Properties predicted by machine learning for materials that may not exist (not first-principles results)

| Compound | Space group | Case | Theory | Remark | Result |
|---|---|---|---|---|---|
| Cl1 S1 Tb1 | P21/c, No. 14 | temperature: 300 | ML-r2SCAN+rVV10 | - | average lattice thermal conductivity κ_L at 300 K without isotope scattering (Boltzmann transport equation, r2SCAN) 2.76 W/(m·K) |
| monolayer SnO on Re(0001) | - | - | ML-r2SCAN+rVV10 with HSE06 band edges | this method failed a lab check | Schottky barrier height for electrons 1.59 eV |
| GaAs(110) covered by Au3Zn | - | - | ML-r2SCAN | - | energy per unit interface area 0.66 J m-2 |
| As1 Ge1 Mg1 P1 | Cc, No. 9 | for T = 300 K | ML-r2SCAN | - | isotope-pure lattice thermal conductivity (LTC) 15.8 W/(m·K) |
| Ba2 Fe1 Ga1 O5 | P21/c, No. 14 | (101) facet | ML-r2SCAN | - | specific surface energy 0.85 J m-2 |
| K0.5Ag0.5NbO3/Ba0.5Sr0.5Zr0.25Ti0.75O3 on BaZrO3(001) | - | - | an ML model of a dielectric-dependent hybrid+SOC | this method failed a lab check | barrier height for electrons going from the first layer to the second layer 0.41 eV |
| In(101) on Nb2C(0001) (anti-CdI2 structure) | - | - | ML-r2SCAN+rVV10 | this method failed a lab check | work of separation (WoS) 3.12 J m-2 |
| ZrNCl monolayer in contact with CuZn(110) | - | - | ML-r2SCAN+rVV10 | - | unrelaxed interfacial cleavage energy 0.28 J m-2 |
| Cl6 K3 N1 O3 Si1 | P63/mmc, No. 194 | - | ML-r2SCAN | - | high-frequency dielectric constant ε_∞ (r2SCAN) 2.38 |
| B1 Nb1 O6 Sn2 | Pnma, No. 62 | for T = 300 K | ML-r2SCAN+U | - | isotope-pure lattice thermal conductivity (LTC) 1.54 W/(m·K) |
| Ge1 Ni4 S1 Te1 | R-3m, No. 166 | - | ML-r2SCAN | - | resistivity ρ at 300 K 32.3 μΩ cm |
| Ga0.625In0.375As/Mg0.8125Zn0.1875Se interface, strained to GaAs (001) | - | - | ML-HSE06+SOC | this method failed a lab check | barrier height for electrons going from the first layer to the second layer 0.68 eV |
| GaAs(001) covered by MgAg | - | - | ML-r2SCAN with HSE06 band edges | this method failed a lab check | Schottky barrier height for electrons 0.54 eV |
| Ba1 Ga1 U1 | P-62m, No. 189 | (11-21) facet | ML-r2SCAN | - | DFT-r2SCAN adsorption energy of atomic sulfur -3.28 eV |
| Ga6Ge7S78Se9 glass | - | - | ML-HSE06 | a learned potential made the glass | estimated band gap (tail states excluded) 2.66 eV |
| amorphous SiO2/HfO2 stack with an oxide layer whose cations are 75% cerium and 25% zirconium | - | - | ML-r2SCAN | a learned potential made the glass; this method failed a lab check; the HfO2 is largely crystalline | V_th shift -0.440 V |
| As2 O7 V1 | Fdd2, No. 43 | (311) facet | ML-r2SCAN+U | - | specific surface energy 0.59 J m-2 |
| Pm-3m SrZrO3(100) covered by Fm-3m Co2MnGe(100), fit 4 | - | - | ML-r2SCAN+rVV10 | this method failed a lab check | work of interfacial separation 2.45 J m-2 |
| Ca4 O10 Sn3 | I4/mmm, No. 139 | Sc at the Ca position | ML-HSE06 | further charges may be stable | acceptor ionization energy (−/0) 4.06 eV |
| O9 Sb4 Zn1 | P2/c, No. 13 | - | ML-HSE06 | - | estimated bandgap 3.50 eV |
| NiPtCu | P21/c | - | ML-r2SCAN | - | shear modulus of elasticity 73 GPa |
| Se1 Si2 | P2/c, No. 13 | - | ML-r2SCAN | - | estimated bandgap 0.17 eV |
| B8 O7 Te1 | R3m, No. 160 | - | ML-HSE06 | - | estimated bandgap 2.75 eV |
| C13H13ClO5 | C2, No. 5 | - | ML-r2SCAN+rVV10 | - | estimated bandgap 3.44 eV |
| YGe2 | Cmcm | - | ML-r2SCAN | - | average linear thermal expansion coefficient at 300 K 14.5 ppm/K |
| RuAl(110) on Ti-ended Ti2AlN(0001) (211 MAX structure) | - | - | ML-r2SCAN+rVV10 | this method failed a lab check | work of separation (WoS) 5.35 J m-2 |
| LaGaO3/SrSnO3 interface, strained to SrZrO3 (001) | - | - | an ML model of a dielectric-dependent hybrid+SOC | this method failed a lab check | barrier height for holes going from the first layer to the second layer 0.63 eV |
| non-crystalline Al9Cu17Ga74 | - | - | ML-r2SCAN | a learned potential made the glass | mass density 6.07 g/cm^3 |
| Co2InGe | Fm-3m | - | ML-r2SCAN | - | bulk modulus 154 GPa |
| Ag3 Ca2 Ir1 | Fmmm, No. 69 | - | ML-r2SCAN | - | intraband plasma frequency 3.88 eV |
| Bi9 Cs7 O18 Pt1 | P6322, No. 182 | - | ML-r2SCAN | - | average lattice thermal conductivity κ_L at 300 K without isotope scattering (Boltzmann transport equation, r2SCAN) 0.67 W/(m·K) |
| CoBO3 | C2/c | - | ML-r2SCAN+U and HSE06 | - | static relative permittivity 8.4 |